H4Si3O4 (P31m)
functional: ML-r2SCAN
conduction-band effective mass: 0.9 m₀

Pnnm InS(101) on Fm-3m MgO(100)
functional: ML-r²SCAN+rVV10 with HSE06 band edges
valence-band offset (InS minus MgO): 1.9 eV

CoGa3As2Te2 (Fmm2, #42)
functional: ML-HSE06+D3
formation energy: -0.3 eV per atom

Sm2MnAlO6 (P21/c), Ca on Sm's site
functional: an ML model of the study of a defect (r²SCAN, against HSE06's band edges, with one trapped carrier's self-interaction removed)
remark: further charges may be stable
ΔHf of the defect at EF = E_VBM + Eg/2 in its most favorable growth limit: 0.0 eV

Zr6Al6V2H2C3 (P3m1), Al migration by the interstitial mechanism, path: the easiest
functional: ML-r²SCAN on a learned potential's paths
activation barrier for hopping: 0.6 eV

Sr3SnTe4 (R-3m), Sn on Sr's site, in the growth that favours it most
functional: ML-r²SCAN+rVV10 with HSE06 band edges
remark: further charges may be stable
formation energy with the Fermi level at midgap: 0.1 eV

amorphous Si94B3Pb3 oxynitride with 63% N
functional: ML-r2SCAN
remark: a learned potential made the glass
zero-frequency dielectric constant: 7.2

2L-InSiS3
functional: ML-r²SCAN+rVV10
remark: this method failed a lab check
interfacial work of separation: 0.24 J m⁻²